{"formula": "P4/mmm CoPt(001)/P41212 SiO2(100) interface", "xc": "ML-r²SCAN+rVV10 with HSE06 band edges", "remark": "this method failed a lab check", "barrier height ΦBn [eV]": 3.3}
{"formula": "Pm-3m TiRu(100) on R3m GeTe(11-20)", "xc": "ML-r²SCAN+rVV10 with HSE06 band edges", "remark": "this method failed a lab check", "barrier height ΦBn [eV]": 0.6}
{"formula": "P63/mmc Mg(10-10)/F-43m GaP(110) interface", "xc": "ML-r²SCAN+rVV10 with HSE06 band edges", "remark": "this method failed a lab check", "barrier height ΦBn [eV]": 1.2}
{"formula": "Fm-3m Pt(100)/P63mc BeO(0001)A interface", "xc": "ML-r²SCAN+rVV10 with HSE06 band edges", "remark": "this method failed a lab check", "barrier height ΦBn [eV]": 5.5}
{"formula": "Fm-3m Ag(111)/Cm InGa3N4(010) [wurtzite (11-20)] interface", "xc": "ML-r²SCAN+rVV10 with HSE06 band edges", "remark": "this method failed a lab check", "barrier height ΦBn [eV]": 0.5}
{"formula": "P4/mbm Nb3B2(100) on P42/mnm Bi2MgO6(100)", "xc": "ML-r²SCAN+rVV10 with HSE06 band edges", "remark": "this method failed a lab check", "barrier height ΦBn [eV]": -1.0}
{"formula": "P63/mmc Ti(0001)/P-4m2 AlGaAs2(112) [zincblende (110)] interface", "xc": "ML-r²SCAN+rVV10 with HSE06 band edges", "remark": "this method failed a lab check", "barrier height ΦBn [eV]": 0.7}
{"formula": "I41md TaP(101) on F-43m InP(100), fit 2", "xc": "ML-r²SCAN+rVV10 with HSE06 band edges", "remark": "this method failed a lab check", "barrier height ΦBn [eV]": 0.6}